Machine-learning estimates, not calculations

Calculations on Li on In's site next to interstitial vanadium (V, which isn't a vacancy) in bixbyite In2O3 in Ia-3 with ML-estimated HSE06 hybrid DFT (remark: shallow levels aren't counted) yield a transition level below conduction band (+2/+1) of 2.12 eV. With ML-HSE06, we obtain for the Ge_Si-Ti_Hf complex in hafnon, HfSiO4 (remark: shallow levels aren't counted) a -3/-4 charge-state transition energy above the VBM of 7.13 eV. With ML-estimated HSE06, we obtain for a nearest-neighbor pair of a Na_i interstitial and an extra, interstitial H atom in alpha-Al2O3 a charge-neutral pair binding energy of 4.06 eV. Calculations on one Pd atom in place of a host Si atom and the B_Si substitutional defect side by side in diamond cubic Si in Fd-3m with estimated HSE06 yield a binding energy (Fermi level at the valence band's top) of 0.71 eV. With surrogate HSE06, we obtain for La on Ga's site next to interstitial Ga in β-Ga2O3 in C2/m a binding energy (attraction positive) for La_Ga(0) + Ga_i(+3) → La_Ga–Ga_i(+3) of 0.37 eV. With ML-HSE06, we obtain for Cl on C's site next to Sc on C's site in 4H-SiC in P63mc (remark: shallow levels aren't counted) a transition level above valence band (+1/0) of 2.47 eV. Calculations on the C_B-Ga_N pair in BN in F-43m with estimated HSE06 yield a defect-pair binding energy for C_B(+1) + Ga_N(+1) → C_B–Ga_N(+2) of 0.49 eV. Calculations on gallium on the phosphorus site paired with a hafnium atom occupying an indium site in zinc-blende InP with ML-estimated HSE06 yield a binding energy (positive if they attract) (Ga_P(-2) + Hf_In(+1) → Ga_P–Hf_In(-1)) of 0.83 eV. With ML-HSE06, we obtain for a complex of a single O atom replacing As and Ti on the Ga sublattice at nearest-neighbour separation in zinc-blende GaAs (remark: shallow levels aren't counted) a depth of the +1/0 level below the CBM of 0.72 eV. Calculations on Re interstitial, q = +1 in ZnSe (zinc-blende) with ML-estimated HSE06 yield a kinetic barrier to long-range diffusion of 1.21 eV. With surrogate HSE06, we obtain for Na migration by the vacancy mechanism in GaSb in F-43m (zinc-blende, on Ga's site, paired with a vacancy of Ga, charge +1) a long-range migration barrier of 1.63 eV. With estimated HSE06, we obtain for the nearest-neighbour configuration of Sc substituting for Zr and the Mn_i defect in monoclinic ZrO2 in P21/c a binding energy for Sc_Zr(-1) + Mn_i(-1) → Sc_Zr–Mn_i(-2) of 0 eV. Calculations on the nearest-neighbour pair of As on the N sublattice and a single Al atom replacing Si in β-Si3N4 with surrogate HSE06 yield a binding energy (positive if they attract) (Al_Si(0) + As_N(+2) → Al_Si–As_N(+2)) of 1.65 eV. With estimated HSE06, we obtain for the nearest-neighbour pair of substitutional N on the O site and an interstitial Cu atom in Hf0.5Zr0.5O2 in hafnia's polar orthorhombic form, with Hf and Zr in alternate (001) planes a binding energy (positive if they attract) (N_O(-1) + Cu_i(-1) → N_O–Cu_i(-2)) of 0.27 eV. Calculations on a single N atom replacing O next to a vacancy on the Si sublattice in α-quartz SiO2 with ML-HSE06 (remark: shallow levels aren't counted) yield a -3/-5 transition level relative to the CBM (downward) of 0.63 eV. With ML-estimated HSE06, we obtain for the B_Ga-B_Ga complex in wurtzite GaN in P63mc a charge-conserving binding energy for B_Ga(0) + B_Ga(0) → B_Ga–B_Ga(0) of -0.05 eV. Calculations on a complex of an interstitial H atom and a single Cl interstitial at nearest-neighbour separation in cubic diamond (C) with ML-HSE06 yield a binding energy of the pair in charge state 0 of 2.97 eV. With ML-HSE06, we obtain for Fe at a site normally held by Al immediately neighbouring one Y atom in place of a host Al atom in wurtzite AlN a binding energy, neutral complex from neutral partners of 0.09 eV. Calculations on the Re_In-V_In complex in CuAu-I ordered InGaAs2 in P-4m2 (an ordered alloy) with ML-HSE06 (remark: shallow levels aren't counted) yield a distance of the 0/-1 level below the conduction band of 0.23 eV. With ML-predicted HSE06, we obtain for the Ca_Ga-N_i pair in InGaZnO4 in P2/m (an ordered alloy) a binding energy for Ca_Ga(-1) + N_i(+2) → Ca_Ga–N_i(+1) of 1.19 eV. Calculations on a Ga_O substitution paired with an extra, interstitial Cu atom in rutile TiO2 in P42/mnm with ML-predicted HSE06 (remark: shallow levels aren't counted) yield a thermodynamic charge transition level (+2/+1) from the valence band of 2.31 eV. With ML-predicted HSE06, we obtain for the 0 state of Ge_Mg + V_Mg complex in rock-salt MgO a diffusion barrier of 2.47 eV. Calculations on interstitial Sn atoms in the 0 charge state in Y3Al5O12 in Ia-3d (garnet) with ML-predicted r2SCAN yield a migration energy of 0.73 eV. With estimated HSE06, we obtain for an extra Ni atom between lattice sites in the first coordination shell of P substituting for O in polar orthorhombic HfO2 a pair binding energy (P_O(0) + Ni_i(+1) → P_O–Ni_i(+1)) of 1.22 eV. Calculations on In on Zn's site next to interstitial Mn in wurtzite ZnO in P63mc with surrogate HSE06 yield a binding energy with the Fermi level at the conduction band's bottom of 0.12 eV. Calculations on the +2 state of Ba interstitial in rhombohedral LaAlO3 with surrogate r2SCAN yield a kinetic barrier to long-range diffusion of 1.68 eV. With ML-HSE06, we obtain for interstitial Cr immediately neighbouring the Hf-on-Mo substitution in 2H-MoS2 in P63/mmc a charge-neutral pair binding energy of 3.35 eV. With ML-HSE06, we obtain for interstitial Fe next to interstitial Li in diamond-cubic Ge (remark: shallow levels aren't counted) a +2/+1 level, VBM-referenced of 0.18 eV. Calculations on Zr_Pt bound to a nearest-neighbour Pt vacancy in fcc Pt with ML-estimated r2SCAN yield a long-range migration barrier of 1.54 eV. Calculations on interstitial As diffusion in SrTiO3 in I4/mcm (tetragonal, charge +5) with ML-r2SCAN yield a migration barrier of 1.84 eV. With ML-HSE06, we obtain for the Ti_Si-Mn_i complex in sinoite (Si2N2O) (remark: shallow levels aren't counted) a +1/0 level below the conduction band minimum of 3.25 eV.